## SnOSe (space group P2₁/c, No. 14)
ML-r2SCAN+rVV10 results
remark: without LO-TO splitting
top optical phonon: 690 cm-1

## Y₃ZrAg₂ (space group P4/mmm, No. 123)
ML-r2SCAN results
remark: without LO-TO splitting
top optical phonon: 172 cm-1

## Tm₂W₃O₁₂ (space group Pbcn, No. 60)
ML-r2SCAN+U results
remark: without LO-TO splitting
top optical phonon: 1036 cm-1

## Sn₅Ca₃Se₈ (space group R3̄m, No. 166)
ML-r2SCAN+rVV10 results
remark: without LO-TO splitting
top optical phonon: 210 cm-1

## SrBrCl (space group P2₁/m, No. 11)
ML-r2SCAN+rVV10 results
remark: without LO-TO splitting
top optical phonon: 194 cm-1

## Gd2CoO3(SO4) (space group P63)
ML-r2SCAN+U+rVV10 results
remark: without LO-TO splitting
top optical phonon: 1092 cm-1

## ZrNi₂As₂ (space group P4/nmm, No. 129)
ML-r2SCAN results
remark: without LO-TO splitting
top optical phonon: 293 cm-1

## NbTeF₂ (space group P1̄, No. 2)
ML-r2SCAN+rVV10 results
remark: without LO-TO splitting
top optical phonon: 472 cm-1

## Zn8Sc15BO32 (space group R-3m)
ML-PBE0 results
remark: without LO-TO splitting
top optical phonon: 754 cm-1

## HfMo2O8 (space group P-3m1)
ML-r2SCAN results
remark: without LO-TO splitting
top optical phonon: 1022 cm-1

## K₄Cr₄Te₇Se (space group P2₁/m, No. 11)
ML-r2SCAN+rVV10 results
remark: without LO-TO splitting
top optical phonon: 263 cm-1

## Hf₂Be₂C₃ (space group R3̄m, No. 166)
ML-r2SCAN results
remark: without LO-TO splitting
top optical phonon: 843 cm-1